Machine-learning estimates, not calculations

Task: estimate the ML-predicted r2SCAN+rVV10 result for P6/mmm ZrB2(0001) on P63/mmc MoSe2(0001) (remark: this method failed a lab check: work of separation).
Answer: work of separation W_sep 2.43 J/m²

Q: What does ML-predicted r2SCAN+rVV10 give for the tetragonal TaAs(103)/orthorhombic NaAlF₄(010) interface (remark: this method failed a lab check: work of separation)?
A: The work of separation W_sep is 0.22 J/m².

Task: estimate the ML-predicted r2SCAN+rVV10 result for the cubic SmRh(110)/trigonal MgBr₂(0001) interface (remark: this method failed a lab check: work of separation).
Answer: work of separation W_sep 0.41 J/m²

Q: What does ML-predicted r2SCAN+rVV10 give for the monoclinic SrGeO₃(10-1)/orthorhombic Ag₂BaSnS₄(001) interface?
A: The work of separation W_sep is 0.76 J/m².

Q: What does ML-predicted r2SCAN+rVV10 give for the cubic LaZn(110)/cubic TiRu(111) interface?
A: The work of separation W_sep is 3.55 J/m².

Task: estimate the ML-predicted r2SCAN+rVV10 result for the tetragonal TaNi₂(001)/tetragonal BaAu₂O₄(101) interface (remark: this method failed a lab check: work of separation).
Answer: work of separation W_sep 2.35 J/m²

Task: estimate the ML-predicted r2SCAN+rVV10 result for the tetragonal MnPt(101)/orthorhombic Cu₂SnTe₃(121) interface.
Answer: work of separation W_sep 1.66 J/m²

Task: estimate the ML-predicted r2SCAN+rVV10 result for the tetragonal MnF₂(110)/cubic NaCl(110) interface.
Answer: work of separation W_sep 0.48 J/m²

Task: estimate the ML-predicted r2SCAN+rVV10 result for the cubic LiTl(111)/monoclinic MoO₂(010) interface.
Answer: work of separation W_sep 1.36 J/m²

Q: What does ML-predicted r2SCAN+rVV10 give for the trigonal Ag₂F(10-10)/cubic SrTe(100) interface (remark: this method failed a lab check: work of separation)?
A: The work of separation W_sep is 1.2 J/m².

Q: What does ML-predicted r2SCAN+rVV10 give for the hexagonal CdS(11-20)/cubic KCl(100) interface?
A: The work of separation W_sep is 0.24 J/m².

Q: What does ML-predicted r2SCAN+rVV10 give for P4/nmm TmOI(001) on P4/nmm WO3(001)?
A: The work of separation W_sep is 0.2 J/m².